an ML model of the study of a defect (r2SCAN+rVV10, against HSE06's band edges) gives a N-on-S substitution (N_S) in S₂W (No. 194) (remark: further charges may be stable) a defect formation energy for a midgap Fermi level, minimized over the allowed atomic chemical potentials of 0.9 eV.
ML-r2SCAN+rVV10 predicts that the (111) surface of ZnIr2Se4 (Fd-3m) has an E_surf of 1.2 J/m2.
ML-r2SCAN+rVV10 gives amorphous tantalum titanium lanthanum oxynitride (Ta₀.₄₉Ti₀.₃₃La₀.₁₈O₁.₃₃₆N₀.₅₄₆) (remark: a learned potential made the glass) a Young's modulus of 120 GPa.
ML-r2SCAN+rVV10 with HSE06 band edges predicts that BaSe₃(101) with an Ag(100) overlayer (remark: this method failed a lab check) has an electron Schottky barrier of 0.7 eV.